Crystal  Space group  Theory  B_0 [GPa]
La₄Y₃Mg₄ScGe₈  Pm  ML-DFT-r2SCAN  67